ML estimates:

With ML-r²SCAN with HSE06 band edges, we obtain for the V_S defect in CaAl4S7 (Pmn2_1) (growth conditions giving the lowest defect formation energy) (remark: further charges may be stable) a formation energy with Fermi level in mid gap of 1.22 eV.
Calculations on the Sr_Y defect in Y4Si2O7S3 (I4_1/amd) with ML-r²SCAN with HSE06 band edges (remark: further charges may be stable) yield a transition level above valence band (0/-1) of 0.68 eV.
Calculations on the Sb_Sn defect in AgGaSnSe4 (I-4) with ML-hybrid DFT (HSE06) (remark: further charges may be stable) yield a transition level above valence band (+1/0) of 1.01 eV.
With ML-r²SCAN+rVV10, we obtain for monoclinic AlWO4(20-1) covered by orthorhombic SnS(100) (remark: this method failed a lab check) a work of separation of 0.40 J/m².
With ML-r²SCAN with HSE06 band edges, we obtain for a ScGa3/ZnSe(001) Schottky contact (remark: this method failed a lab check) an electron barrier of 0.65 eV.
Calculations on Zn–Te–Se glass (12 at.% Zn, 7 at.% Te and 81 at.% Se) with ML-r²SCAN+rVV10 (remark: a learned potential made the glass) yield a density of 4.51 g/cm³.
With ML-r²SCAN+rVV10 with HSE06 band edges, we obtain for PbWO4(101) with a Na(110) overlayer an electron barrier of 0.70 eV.
Calculations on amorphous S oxynitride with 26% N with an ML model of a learned potential yield a density of 3.04 g/cm³.
Calculations on the (11-1) facet of Ca6SeS5 (C2/m) with ML-DFT (r2SCAN) yield a surface energy of 0.69 J/m².
With ML-r²SCAN+rVV10, we obtain for LiGaSn (F-43m) a bulk modulus of 51.0 GPa.
Calculations on Zn5In2Te8 (I-4m2) with ML-DFT (PBEsol) yield an estimated band gap of 0.68 eV.
Calculations on Sc3TiO6 (P2_1/m) with ML-hybrid DFT (HSE06) yield a static dielectric constant of 18.9.
With ML-r²SCAN+U, we obtain for CrThAsO6 (P-31c) a bulk modulus of 195 GPa.
Calculations on K2Ca4Mg8As8Se (Fd-3m) (evaluated at temperature T = 300 K) with ML-r²SCAN+rVV10 yield an isotopically pure lattice thermal conductivity of 2.76 W/(m K).
Calculations on Ba2SnO3 (Immm) with ML-hybrid DFT (HSE06) yield an electronic permittivity of 4.90.
With ML-DFT (r2SCAN), we obtain for the V_Co^0 defect in Sc2Mn5Co12 (R-3m) (Co-rich limit) a formation energy of 1.50 eV.